# Machine-learning estimates for possibly hypothetical materials

a-Li₁₆P₂₃Ta₂₀Ti₄₁; ML-r2SCAN (remark: a learned potential made the glass); density: 6.71 g/cm3
melt-quenched amorphous In₀.₄₉Nb₀.₄₂Hf₀.₀₉O₁.₉₆₅; ML-r2SCAN+rVV10 (remark: a learned potential made the glass); density: 6.11 g/cm3
amorphous Ge45Al29Cu15Si11 oxide; ML-r2SCAN+rVV10 (remark: a learned potential made the glass); density: 3.74 g/cm3
melt-quenched amorphous Ge₃₇Sb₁₁Se₅₂; ML-r2SCAN+rVV10 (remark: a learned potential made the glass); density: 4.85 g/cm3